A fitted model's guesses for known or invented materials:

crystal; space group; case; functional; net moment change per monovacancy (ΔM_vac) [μ_B]
CuGaSeS; Cc; neutral S vacancy; ML-r²SCAN+rVV10; -0.001
hafnium nickel silicide (Hf₃Ni₂Si₃); Cmcm, no. 63; neutral vacancy on the Hf sublattice; ML-r²SCAN; -0.005
iridium molybdenum oxide (IrMoO₆); P2₁/c, no. 14; neutral vacancy on the O sublattice; ML-r²SCAN; 0.053
Sr₄Si₃O₁₀; I4/mmm, no. 139; neutral vacancy on the O sublattice; ML-r²SCAN; 0.001
magnesium tin oxide (Mg₃SnO₆); R3̄, no. 148; neutral vacancy on the O sublattice; ML-r²SCAN; -0.138
Ti8Co5Ge7O28; P1; neutral O vacancy; ML-r²SCAN+U; -0.006
Ca-La-Ni compound Ca₂LaNi; Cmcm, no. 63; neutral vacancy on the Ca sublattice; ML-r²SCAN; 0.007
U₂Si₄N₇; P1, no. 1; neutral vacancy on the N sublattice; ML-r²SCAN; 0.992
Sr₂CN₂; I4/mmm, no. 139; neutral vacancy on the N sublattice; ML-r²SCAN; 0.996
titanium molybdenum nitride (Ti₂MoN₄); Cmmm, no. 65; neutral vacancy on the N sublattice; ML-r²SCAN; 0.014
SnSeS; P42/m; neutral Sn vacancy; ML-r²SCAN; -0.001
Ru₂Sr₄BiPTe₂; Pmmn, no. 59; neutral vacancy on the Te sublattice; ML-r²SCAN+rVV10; 0.004
Sc2In9Ni4Ir15; Cmmm; neutral Ir vacancy; ML-r²SCAN; -0.022
Cu₃AsO₄; Pmn2₁, no. 31; neutral vacancy on the Cu sublattice; ML-r²SCAN; 0.395
Gd-Pt compound GdPt; Pm3̄m, no. 221; neutral vacancy on the Pt sublattice; ML-r²SCAN; 0.086
scandium gallium sulfide (ScGaS₂); P6₃/mmc, no. 194; neutral vacancy on the S sublattice; ML-r²SCAN; 0.002
Ca3SnTe4; R3m; neutral Te vacancy; ML-r²SCAN+rVV10; -0.002
Sr₁₀Sb₂O₇; Pnnm, no. 58; neutral vacancy on the O sublattice; ML-r²SCAN; 0.001
MgZr(BO₃)₂; R3̄, no. 148; neutral vacancy on the O sublattice; ML-r²SCAN; 0.000
Sc₄NSe₃; Cmmm, no. 65; neutral vacancy on the Se sublattice; ML-r²SCAN; 0.002
SrLi2Nb2ZnO8; P-1; neutral O vacancy; ML-r²SCAN+U; 0.001
Tc-Rh-Al compound TcRhAl₂; Fm3̄m, no. 225; neutral vacancy on the Al sublattice; ML-r²SCAN; 0.006
scandium aluminum nitride (Sc₅AlN₆); C2/m, no. 12; neutral vacancy on the N sublattice; ML-r²SCAN; -0.002
lanthanum silver gallium arsenide (La₃Ag₄Ga₂As₆); P31m, no. 157; neutral vacancy on the La sublattice; ML-r²SCAN; -0.004